Properties predicted by machine learning:

We ran ML-r2SCAN+rVV10 on BL Fe2Se5 (remark: this method failed a lab check) and found that its energy per unit area required to separate the layers is 0.417 J/m2.